ML-DFT-r2SCAN gives the (10-14) Sc₂Nb₂C₃ surface (R-3m, rhombohedral) a work function φ of 3.54 eV. ML-DFT-r2SCAN predicts that the (001) Zr₂AgCd surface (P4mm, tetragonal) has a work function φ of 3.93 eV. ML-DFT-r2SCAN predicts that the (010) surface of Hf2CrPt3 (Cmmm) has a work function φ of 4.34 eV. ML-DFT-r2SCAN gives the (010) Nb₃V₈Sb surface (P-1, triclinic) a work function φ of 3.98 eV.